a-P0.8Ta0.2O2.5/AlGaAs2 interface
functional: ML-r2SCAN with hybrid band edges
remark: a learned potential made the glass; this method failed a lab check
electron barrier: 1.77 eV

amorphous Bi45Mo43Zn12 oxide
functional: ML-r²SCAN
remark: a learned potential made the glass
static dielectric constant: 20.5